Within ML-PBE0, Co$_2$Cl$_2$O$_7$ (C2/m, no. 12) is found to have an ε$_s$ of 7.8.